Machine-learning estimates, not calculations

We ran estimated r²SCAN+rVV10 on the Ga$_2$AsP(100) (P-4m2) [zincblende (110)]/Cu$_3$NbS$_4$(110) (P-43m) interface and found that its work of separation is 0.97 J/m^2.
When Fm-3m ScSe(100) on P42/nmc HfO2(100) is calculated with estimated r²SCAN+rVV10 (remark: this method failed a lab check: work of separation), the work of separation is 1.07 J/m^2.
When the La$_2$Sn$_2$O$_7$(100) (Fd-3m)/Cu$_2$HgGeS$_4$(001) (I-42m) interface is calculated with estimated r²SCAN+rVV10, the work of separation is 1.53 J/m^2.
We ran estimated r²SCAN+rVV10 on the LiZn(100) (Fd-3m)/Ca$_4$Al$_6$O$_{13}$(100) (I-43m) interface (remark: this method failed a lab check: work of separation) and found that its work of separation is 1.19 J/m^2.
We ran estimated r²SCAN+rVV10 on the Mg(0001) (P6$_3$/mmc)/Pd$_4$Se(110) (P-42$_1$c) interface and found that its work of separation is 3.38 J/m^2.
When Pm-3m YZn(100) on Fd-3m LaRh2(100) is calculated with estimated r²SCAN+rVV10, the work of separation is 3.46 J/m^2.
When the CuS(0001) (P6$_3$/mmc)/C(111) (Fd-3m) interface is calculated with estimated r²SCAN+rVV10 (remark: this method failed a lab check: work of separation), the work of separation is 2.66 J/m^2.
When the TiN(100) (Fm-3m)/Bi$_2$Te$_2$Se(0001) (R-3m) interface is calculated with estimated r²SCAN+rVV10 (remark: this method failed a lab check: work of separation), the work of separation is 0.57 J/m^2.